Estimated by a model fitted to DFT

Within surrogate r²SCAN+rVV10, I-42d CuInSe2(103) on F-43m CdS(110) is found to have an ideal work of separation of 0.6 J m-2. Pm-3m Ti3AlC(100) on P63/mmc Pt2B(0001) was studied in surrogate r²SCAN+rVV10, where its ideal work of separation equals 4.17 J m-2. Within surrogate r²SCAN+rVV10, I4/mcm Hf2Ge(101) on P2/c YTaO4(010) (remark: this method failed a lab check: work of separation) is found to have an ideal work of separation of 1.35 J m-2. I41md TaP(001) on I41/a ZrGeO4(001) was studied in surrogate r²SCAN+rVV10 (remark: this method failed a lab check: work of separation), where its ideal work of separation equals 3.28 J m-2. Within surrogate r²SCAN+rVV10, tetragonal NiSi3P4(102) covered by orthorhombic ZrSi(001) (remark: this method failed a lab check: work of separation) is found to have an ideal work of separation of 2 J m-2. t-ZrO2(101) covered by hexagonal ScAl3C3(10-10) was studied in surrogate r²SCAN+rVV10, where its ideal work of separation equals 1.11 J m-2. Pbcn AlTaO4(010) on R-3c Ga2O3(0001) was studied in surrogate r²SCAN+rVV10, where its ideal work of separation equals 1.72 J m-2. rhombohedral Fe2O3(0001) covered by SiO2(101) [I-42d] was studied in surrogate r²SCAN+rVV10, where its ideal work of separation equals 2.45 J m-2. Within surrogate r²SCAN+rVV10, P63mc CdBr2(0001) on R-3m Bi2Te2Se(0001) is found to have an ideal work of separation of 0.2 J m-2. Within surrogate r²SCAN+rVV10, ε-GaSe(0001) covered by monoclinic Cu2SnS3(010) is found to have an ideal work of separation of 0.24 J m-2. Within surrogate r²SCAN+rVV10, hexagonal Co(10-10) covered by tetragonal CuAu(110) is found to have an ideal work of separation of 3.12 J m-2. orthorhombic Ti9Se2(010) covered by tetragonal Nb5Se4(110) was studied in surrogate r²SCAN+rVV10, where its ideal work of separation equals 1.81 J m-2.